Estimates, from a fitted model

For each compound: ML-estimated band gap [eV]; ML-estimated bulk modulus [GPa]; ML-estimated Debye temperature [K]; ML-estimated average volume per atom [Å^3]; ML-estimated static permittivity
Ho0.2Nd1.8Se3: 1.63 73 240 25.7 21.4
TlCrP2S6 [P2_1, No. 4]: 1.49 23 206 22.5 11.3
Ba3Yb2S7: 2.08 54 233 26.6 14.9
Gd4Sn4Ag2Hg3S18: 1.68 63 219 22.8 17.8
Zn(ClO3)2: 6.94 21 272 14.31 6.1
SnAs4Se7: 1.17 33 205 24.8 73
SrSi2MoO8: 3.45 75 452 13.30 8.9
Hg2C2S3Br4: 2.81 12 119 26.4 10.7
Ag2Hg3O4: 1.79 50 145 16.48 10.1
Er(NO3)3: 4.54 24 261 13.36 5.4
Mg5(Y7O13)2: 5.95 140 518 13.51 13.5
NaGaP2O7 [P2_1, No. 4]: 6.43 77 541 11.36 7.6
In0.99Ga0.01P: 1.39 69 304 25.3 12.5
Rb2TeBr1.6Cl4.4: 2.30 15 149 31.4 8.9
Li2Sr0.94Ba0.06S4Ge: 3.70 44 318 21.0 10.3
SbSe2SAs: 1.39 28 190 25.0 77